Surrogate-model predictions

{"formula": "CoAl(110) on HfO2(−111) (baddeleyite structure)", "xc": "ML-predicted r²SCAN+rVV10", "remark": "this method failed a lab check: a work of adhesion's change between two substrates", "work of separation [J/m²]": 1.3}
{"formula": "Sb (0001) deposited on Bi2O3 (010)", "xc": "ML-predicted r²SCAN+rVV10", "remark": "this method failed a lab check: a work of adhesion's change between two substrates", "work of separation [J/m²]": 0.3}
{"formula": "film of orthorhombic Ti6Ge5 (110) on cubic LuRh2 (111)", "xc": "ML-predicted r²SCAN+rVV10", "work of separation [J/m²]": 4.3}
{"formula": "P4/mmm TaRu(101) on P213 CoSi(100)", "xc": "ML-predicted r²SCAN+rVV10", "work of separation [J/m²]": 4.3}
{"formula": "Os (0001) deposited on CoSi2 (110)", "xc": "ML-predicted r²SCAN+rVV10", "remark": "this method has passed no lab check, and failed one on pairs that react", "work of separation [J/m²]": 4.5}
{"formula": "I41md NbP(001) on Pm-3n V3Ge(111)", "xc": "ML-predicted r²SCAN+rVV10", "work of separation [J/m²]": 4.8}
{"formula": "K (110) deposited on baddeleyite-type HfO2 (001)", "xc": "ML-predicted r²SCAN+rVV10", "remark": "this method failed a lab check: a work of adhesion's change between two substrates", "work of separation [J/m²]": 0.8}
{"formula": "Hf (0001) deposited on TaC (110)", "xc": "ML-predicted r²SCAN+rVV10", "remark": "this method has passed no lab check, and failed one on pairs that react", "work of separation [J/m²]": 5.2}
{"formula": "film of hexagonal Ti3Al (0001) on rhombohedral YOF (0001)", "xc": "ML-predicted r²SCAN+rVV10", "remark": "this method failed a lab check: work of separation", "work of separation [J/m²]": 0.8}
{"formula": "film of cubic KH (110) on tetragonal AlInAs2 (001) [zincblende (100)]", "xc": "ML-predicted r²SCAN+rVV10", "work of separation [J/m²]": 1.1}
{"formula": "P-3m1 Sb2Te(0001) on P63/mmc Li3P(10-10)", "xc": "ML-predicted r²SCAN+rVV10", "remark": "this method failed a lab check: work of separation", "work of separation [J/m²]": 0.4}
{"formula": "film of hexagonal Ti2AlN (0001) on cubic Ar (111)", "xc": "ML-predicted r²SCAN+rVV10", "remark": "this method failed a lab check: work of separation", "work of separation [J/m²]": 0.2}